Estimates, from a fitted model

compound | ML-estimated band gap [eV]
MnN2: 1.89
Cu1.78Ag0.22ZnSnSe4: 1.00
KRbCl1.84F0.16: 8.11
rhombohedral Zn0.4Ca1.6GeO4 (#148): 5.12
hexagonal K0.97Cs0.03Y3F10 (#186): 10.13
PtK2Ge3Se8: 1.74
PdS3: 1.39
K2CdGa2S5: 3.23
monoclinic KZn4Bi3O9 (#13): 2.63
Fe2CrSb3O11: 1.92
AgInGeS4: 2.58
Ag2GeSe1.5S1.5: 1.55
Pb9Lu4S15: 1.08
TlK3Sb2: 0.55
Ba3Se3S8Cl: 2.36
Ag0.4Na0.6BiO1.2S0.4Te0.4: 1.08